Ru3SeS5 (P212121) by ML-DFT (r2SCAN) → mean electron mass 0.68 m_e
Zr3H5I3O2 (Pna21) by ML-r2SCAN+rVV10 → mean electron mass 2.8 m_e
SnSc2S4 (P-3m1) by ML-DFT (r2SCAN) → mean electron mass 0.85 m_e
double perovskite barium calcium tungsten oxide (Fm-3m) by ML-DFT (r2SCAN) → mean electron mass 0.87 m_e
GaCaAgCl6 (P-31c) by ML-DFT (r2SCAN) → mean electron mass 0.60 m_e
CaYAgTe3 (Immm) by ML-r2SCAN+rVV10 → mean electron mass 0.46 m_e
Ag2Y2CaO5 (C2/m) by ML-DFT (r2SCAN) → mean electron mass 0.78 m_e
Ge3H11N6O3PS2 (P-1) by ML-r2SCAN+rVV10 → mean electron mass 1.33 m_e
GaCd4Mg3Sr3F23 (P-31c) by ML-DFT (r2SCAN) → mean electron mass 0.62 m_e
MnHg2F6 (P-3) by ML-r2SCAN+U → mean electron mass 0.41 m_e
K5AuS4 (R3m) by ML-r2SCAN+rVV10 → mean electron mass 1.04 m_e
Rb2CsP6H9O18 (P42_12) by ML-DFT (r2SCAN) → mean electron mass 0.77 m_e